According to ML-r2SCAN+rVV10, Bi$_{2}$AuNa$_{5}$ (P6$_{3}$/mmc, no. 194) has a DFT+SOC formation energy of -0.4 eV atom⁻¹.